Estimated by a model fitted to DFT

surrogate HSE predicts that the Sr(Hf)–Fe(Hf) center in HfO2 [Pca21] has an E_bind for neutral defects (positive means attraction) of 0.83 eV. ML-HSE predicts that the Ti(Si)–Mg(Si) center in zircon-type HfSiO4 has an E_bind for neutral defects (positive means attraction) of 0.48 eV. ML-HSE gives the Li(i)–In(Y) center in cubic Y2O3 an E_bind for (In(Y)–Li(i))^{+1} formed from In(Y)^{0} + Li(i)^{+1} (positive means attraction) of 0.24 eV. ML-HSE predicts that the S(As)–Cl(As) center in zinc blende GaAs has an E_bind for (Cl(As)–S(As))^{+3} formed from Cl(As)^{+2} + S(As)^{+1} (positive means attraction) of -0.45 eV. ML-HSE predicts that the Sb(Zr)–Cl(O) center in m-ZrO2 has an E_bind for (Cl(O)–Sb(Zr))^{-2} formed from Cl(O)^{-1} + Sb(Zr)^{-1} (positive means attraction) of 0.62 eV. ML-estimated HSE gives the Sc(Zn)–F(O) center in wurtzite ZnO [P63mc] an E_bind for Fermi energy at the conduction band edge (positive means attraction) of -0.66 eV. ML-estimated HSE predicts that Ca on Zn's site next to interstitial Fe in InGaZnO4 [P2/m] (an ordered alloy) has an E_bind for neutral defects (positive means attraction) of 0.13 eV. ML-HSE predicts that Re on Be's site next to interstitial O in wurtzite BeO [P63mc] has an E_bind for (Re(Be)–O(i))^{-2} formed from Re(Be)^{0} + O(i)^{-2} (positive means attraction) of 1.78 eV. ML-HSE gives the N(O)–Ca(Si) center in α-quartz SiO2 [P3221] an E_bind for neutral defects (positive means attraction) of 2.66 eV. ML-predicted HSE predicts that N on C's site next to Ti on Si's site in 3C-SiC [F-43m] has an E_bind for (N(C)–Ti(Si))^{+1} formed from N(C)^{+1} + Ti(Si)^{0} (positive means attraction) of 0.44 eV. ML-HSE gives the V(In)–I(O) center in bixbyite In2O3 an E_bind for (I(O)–V(In))^{+2} formed from I(O)^{+1} + V(In)^{+1} (positive means attraction) of 3.67 eV. surrogate HSE predicts that the Na(i)–Si(Sn) center in alpha-SnO has an E_bind for Fermi energy at the valence band edge (positive means attraction) of 0.2 eV. ML-predicted HSE predicts that Y on Ga's site next to a vacancy of Ga in wurtzite GaN [P63mc] has an E_bind for (Y(Ga)–V(Ga))^{-1} formed from Y(Ga)^{0} + V(Ga)^{-1} (positive means attraction) of 0.53 eV. ML-predicted HSE predicts that the Mn(i)–Zn(Zr) center in ordered Hf0.5Zr0.5O2 [Pc] (chemically ordered alloy) has an E_bind for Fermi level at the host's own trapped hole's level (positive means attraction) of 1.75 eV. ML-estimated HSE gives the Mg(Si)–Cl(N) center in Si2N2O [Cmc21] an E_bind for neutral defects (positive means attraction) of 7.56 eV. ML-predicted HSE predicts that O on P's site next to a vacancy of P in zinc-blende InP [F-43m] has an E_bind for Fermi energy at the conduction band edge (positive means attraction) of 0.63 eV. ML-estimated HSE gives the Cr(i)–Hf(Al) center in theta-Al2O3 [C2/m] an E_bind for (Hf(Al)–Cr(i))^{+1} formed from Hf(Al)^{+1} + Cr(i)^{0} (positive means attraction) of 0.72 eV. ML-predicted HSE predicts that the H(i)–As(P) center in zinc blende GaP [F-43m] has an E_bind for (As(P)–H(i))^{-1} formed from As(P)^{0} + H(i)^{-1} (positive means attraction) of 0.24 eV. ML-estimated HSE predicts that the Li(i)–C(Ga) center in monoclinic Ga2O3 has an E_bind for Fermi energy at the conduction band edge (positive means attraction) of 0.92 eV. ML-estimated HSE gives the Fe(i)–Cu(i) center in B1 MgO an E_bind for (Cu(i)–Fe(i))^{-1} formed from Cu(i)^{-1} + Fe(i)^{0} (positive means attraction) of 0.72 eV. estimated HSE gives the N(O)–Ag(Si) center in zircon (ZrSiO4) an E_bind for neutral defects (positive means attraction) of 3.01 eV. ML-estimated HSE gives the Sb(Ge)–Au(Ge) center in diamond-cubic Ge an E_bind for neutral defects (positive means attraction) of 1.08 eV. ML-predicted HSE gives interstitial Cu adjacent to a substitutional vanadium impurity in C [Fd-3m] an E_bind for (vanadium(C)–Cu(i))^{0} formed from vanadium(C)^{0} + Cu(i)^{0} (positive means attraction) of 2.35 eV. ML-HSE gives the Ga(Zn)–Cu(Zn) center in cubic ZnS an E_bind for (Cu(Zn)–Ga(Zn))^{+1} formed from Cu(Zn)^{0} + Ga(Zn)^{+1} (positive means attraction) of 0.15 eV. ML-HSE gives the Sc(La)–Be(La) center in rhombohedral LaAlO3 [R-3c] an E_bind for Fermi energy at the valence band edge (positive means attraction) of 0.19 eV. surrogate HSE predicts that the Lu(Sn)–Al(Sn) center in rutile SnO2 has an E_bind for (Al(Sn)–Lu(Sn))^{0} formed from Al(Sn)^{0} + Lu(Sn)^{0} (positive means attraction) of 0.92 eV. ML-HSE predicts that the C(i)–I(As) center in cubic BAs [F-43m] has an E_bind for neutral defects (positive means attraction) of 0.65 eV. estimated HSE gives the Mn(i)–V(Sc) center in C-type Sc2O3 an E_bind for (V(Sc)–Mn(i))^{+3} formed from V(Sc)^{0} + Mn(i)^{+3} (positive means attraction) of 2.84 eV. surrogate HSE predicts that the Mn(i)–V(N) center in hexagonal BN has an E_bind for neutral defects (positive means attraction) of 3.79 eV. ML-estimated HSE predicts that the Y(Ge)–W(Ge) center in alpha-quartz GeO2 [P3121] has an E_bind for (W(Ge)–Y(Ge))^{+2} formed from W(Ge)^{+2} + Y(Ge)^{0} (positive means attraction) of 0.84 eV. ML-estimated HSE predicts that the Ga(Al)–As(N) center in w-AlN has an E_bind for (As(N)–Ga(Al))^{+2} formed from As(N)^{+2} + Ga(Al)^{0} (positive means attraction) of 0.29 eV. estimated HSE predicts that the S(Si)–Lu(Si) center in c-Si has an E_bind for neutral defects (positive means attraction) of 2.09 eV.